Values estimated by a neural network (not first-principles results).

## monolayer ZrS2 on PdBi2
ML-r2SCAN+rVV10 results
W_ad (unrelaxed): 0.47 J m⁻²

## indium tantalum gallium aluminum oxide glass (In0.38Ta0.25Ga0.22Al0.15O1.75)
ML-r2SCAN+rVV10 results
remark: a learned potential made the glass
mass per unit volume: 6.51 g/cm^3

## Zn-Ge-W-O glass (cation ratio Zn:Ge:W = 76:14:10)
ML-r2SCAN+rVV10 results
remark: a learned potential made the glass
mass per unit volume: 5.68 g/cm^3

## Zn0.8125Cd0.1875S0.875Te0.125/HgxZn1−xSe (x = 0.125) heterojunction, coherently strained to (001)-oriented GaAs0.75P0.25
ML-HSE06 with spin–orbit coupling results
remark: this method failed a lab check
valence band offset of Zn0.8125Cd0.1875S0.875Te0.125 with respect to Hg0.125Zn0.875Se: -0.28 eV

## SrCrO4 (I41/a)
ML-r²SCAN results
shear modulus μ: 33.2 GPa

## LaRh2In5 (Immm)
ML-r²SCAN results
estimated E_gap: 0.00 eV

## Sc (Im-3m), dilute Mg solute
ML-r²SCAN results
heat of solution ΔH_sol from the pure element: 0.04 eV

## Cr (Im-3m), isolated Ru impurity
ML-r²SCAN results
heat of solution ΔH_sol from the pure element: 0.41 eV

## AgLuO2 (C2/c)
ML-r2SCAN+rVV10 results
average electron effective mass: 0.63 m_e

## titanium aluminum germanium oxide glass (Ti0.6Al0.27Ge0.13O1.865)
ML-r2SCAN+rVV10 results
remark: a learned potential made the glass
mass per unit volume: 3.81 g/cm^3

## YIrNi (Imma)
ML-r2SCAN, quasi-harmonic to first order results
average linear CTE at 300 K (r2SCAN): 9.5 ppm/°C

## Sn2PAs3 (P-3m1)
ML-r2SCAN+rVV10 results
B_0: 70 GPa